* Gd3As5O12 (I-43m): ML-r2SCAN and PBEsol+U high-frequency relative permittivity 4.41
* MgZrN2 (I41/amd), Se on N's site, in the growth that favours it most: ML-r2SCAN with HSE06 band edges (remark: further charges may be stable) formation energy with the Fermi level at midgap 2.10 eV
* AlPdGa3 (Cmcm, #63): ML-r2SCAN meta-GGA plasma frequency ωp 5.51 eV
* a-(ZrO2)0.77(ZnO)0.23: ML-r2SCAN with HSE06's shift (remark: a learned potential made the glass; this method failed a lab check) predicted optical band gap Eg from the Tauc plot 5.05 eV
* Mg3MnCl8 (R-3m): ML-r2SCAN+U+rVV10 predicted band-gap energy 4.59 eV
* film of ScB12 on diamond (001): ML-r2SCAN with HSE06 band edges (remark: this method failed a lab check) Schottky barrier height for electrons 4.58 eV
* Ra2InO3F (P4/nmm, #129): ML-r2SCAN meta-GGA conduction-band effective mass 0.33 m₀
* Li2CaO2 (P213, #198): ML-r2SCAN meta-GGA (remark: without LO-TO splitting) highest phonon wavenumber at q = 0 (without LO–TO splitting) 624 cm-1
* calcium in hexagonal close-packed cobalt at 600 K: ML-r2SCAN meta-GGA grain boundary segregation free energy -1.37 eV
* amorphous Si40Sc17O26Se17: ML-r2SCAN+rVV10 (remark: a learned potential made the glass) density 3.27 g/cm^3
* monolayer PdSe2 on Ni(111): ML-r2SCAN+rVV10 unrelaxed work of separation W_sep 2.60 J/m^2
* CrTaO4 (Imma, #74): ML-r2SCAN+U effective hole mass 3.8 m₀
* GeFe4 (Fmmm, #69), (001)-oriented surface: ML-RPBE RPBE adsorption energy of C 1.54 eV
* NaVO3 (R3c, #161): ML-DFT (PBEsol) B0 76 GPa
* Ga2Bi2O5 (P21/c, #14): ML-r2SCAN+rVV10 conduction-band effective mass 0.55 m₀
* film of Hf5Ge3 (0001) (P63/mcm) on AlSb (111)B (F-43m): ML-r2SCAN+rVV10 (remark: this method failed a lab check) work of separation 2.64 J/m^2
* BaPd3Zn2 (Cmcm), (101) surface: ML-r2SCAN+rVV10 E_surf 1.17 J/m^2
* crystalline Nb3ZrN4 gate on amorphous ZrO2: ML-r2SCAN meta-GGA (remark: a learned potential made the glass) unrelaxed work of separation 2.32 J/m^2
* KSc5S8 (P63/mcm), (10-11) surface: ML-RPBE RPBE adsorption energy of H 0.44 eV
* Ni2In on InGaP2(001): ML-r2SCAN with HSE06 band edges (remark: this method failed a lab check) Schottky barrier height for electrons 0.87 eV
* ErTa2N4 (Cmcm, #63), (130)-oriented surface: ML-r2SCAN meta-GGA E_surf 1.48 J/m^2
* K4GaB3H16 (P-4, #81): ML-r2SCAN meta-GGA shear modulus 6.9 GPa
* CaxPb1−xSnO3 (x = 0.5)/SrZrO3 heterostructure, coherently strained to (001)-oriented SrHf0.25Ti0.75O3: an ML model of a dielectric-dependent hybrid with spin–orbit coupling (remark: this method failed a lab check) VBO (Ca0.5Pb0.5SnO3 − SrZrO3) 1.24 eV
* Tl2CaF8 (C2/m): ML-r2SCAN+rVV10 shear modulus 23.6 GPa
* Cs3PtO2 (Pnnm, #58), Cs vacancy (V_Cs), at the defect's most favorable μ limit: ML-r2SCAN with HSE06 band edges (remark: further charges may be stable) formation energy with the Fermi level at midgap 0.37 eV
* amorphous Zn63Al21Zr16 oxide: ML-r2SCAN+rVV10 (remark: a learned potential made the glass) energy of formation ΔEf -2.37 eV per atom
* Ti3Mo gate on amorphous ZrO2, with 4.5 interfacial O atoms per nm²: ML-r2SCAN meta-GGA (remark: a learned potential made the glass) unrelaxed work of separation 3.91 J/m^2
* Tl2HgSnS4 (I-42m, #121): ML-r2SCAN meta-GGA high-frequency relative permittivity 7.67
* VPd2Au2 (I4/mmm, #139): ML-r2SCAN meta-GGA heat of formation -0.21 eV per atom
* amorphous Ti55Sc35Si10 oxide: ML-r2SCAN with HSE06's shift (remark: a learned potential made the glass; this method failed a lab check) predicted optical band gap Eg from the Tauc plot 4.26 eV
* BaGaN (Cm, #8): ML-r2SCAN meta-GGA shear modulus 20.5 GPa
* InxAl1−xP (x = 0.375)/GaAs heterostructure, coherently strained to (110)-oriented Ge: ML-HSE06 with spin–orbit coupling (remark: this method failed a lab check) VBO (In0.375Al0.625P − GaAs) -0.82 eV